Estimates for ideal, clean interfaces

P63/mmc Sr(0001)/P63/mmc Er(0001) interface | ML-estimated r2SCAN+rVV10 | work of separation: 1.43 J/m²
Fm-3m ScSb(100)/Pm-3m SrTl(110) interface | ML-estimated r2SCAN+rVV10 | work of separation: 1.12 J/m²
Pbcn V2C(111)/Fm-3m HfC(100) interface | ML-estimated r2SCAN+rVV10 | work of separation: 3.61 J/m²
P6/mmm TiB2(10-12)/R-3m Sb(0001) interface | ML-estimated r2SCAN+rVV10 | work of separation: 1.86 J/m²
Fm-3m HgPo(100) on R-3m PtCoO2(11-20) | ML-estimated r2SCAN+rVV10 | work of separation: 1.7 J/m²
Fd-3m YPt2(110)/Fm-3m Pt(110) interface | ML-estimated r2SCAN+rVV10 | work of separation: 4.61 J/m²
Cmcm VB(001) on Fm-3m SrF2(110) | ML-estimated r2SCAN+rVV10 (remark: this method failed a lab check: work of separation) | work of separation: 0.98 J/m²
Ni(111) on Al2SiO5(101) (andalusite structure) | ML-estimated r2SCAN+rVV10 (remark: this method failed a lab check: a work of adhesion's change between two substrates) | work of separation: 0.97 J/m²
Fm-3m Co2FeAl(110)/I41/a SrMoO4(001) interface | ML-estimated r2SCAN+rVV10 (remark: this method failed a lab check: work of separation) | work of separation: 0.96 J/m²
I4/mcm Ni2B(110)/I4/m Ti5Te4(100) interface | ML-estimated r2SCAN+rVV10 | work of separation: 1.64 J/m²
Pm-3n Nb3Te(100)/Pm-3m NdZn(110) interface | ML-estimated r2SCAN+rVV10 | work of separation: 2.74 J/m²
P63/mmc Zn(0001) on F-43m ZnSe(111)A | ML-estimated r2SCAN+rVV10 (remark: this method failed a lab check: work of separation) | work of separation: 0.58 J/m²